Estimates from a network trained on simulations:

FeCN2 in P6_3/mmc, #194
functional: ML-r2SCAN meta-GGA
permittivity at 633 nm (ε1): 4.0

NaMgBO3 in C2/m, #12
functional: ML-HSE06 hybrid DFT
predicted least direct gap: 6.17 eV